Estimated by a model fitted to DFT

dititanium oxide (10-10) (P-3m1)/thorium monoselenide (100) (Fm-3m) junction by ML-r²SCAN+rVV10 => work of separation W_sep 2.35 J m-2